{"formula": "La2Y6Al8Si9IrPt4", "sg": "Cm", "xc": "ML-DFT-r2SCAN", "root-mean-square Fermi velocity [×10⁵ m/s]": 3.87}
{"formula": "NbRuB3", "sg": "Cmcm", "xc": "ML-DFT-r2SCAN", "magnitude of the spin polarization at the Fermi level [%]": 1.5}
{"formula": "LaAu4Al8Si", "sg": "P4mm", "xc": "ML-DFT-r2SCAN", "stiffness matrix element C33 [GPa]": 169}
{"formula": "Y3In6Ni4", "sg": "Fm-3m", "xc": "ML-DFT-r2SCAN", "average sound speed v_avg [km s⁻¹]": 2.68}
{"formula": "Na3AlPoO5", "sg": "P-1", "xc": "ML-DFT-r2SCAN", "Poisson ratio (ν)": 0.248}
{"formula": "Ba2Hf6Ni3", "sg": "P-62m", "xc": "ML-DFT-r2SCAN", "ħω_p (intraband, unscreened) [eV]": 2.38}
{"formula": "Na2Y2TiGa2F18", "sg": "P321", "case": "at 300 K", "xc": "ML-DFT-r2SCAN", "median τ of heat-carrying phonons [ps]": 2.19}
{"formula": "La2ScVSe6", "sg": "P21/c", "xc": "ML-DFT-r2SCAN", "valence-band density-of-states effective mass [m_e]": 1.50}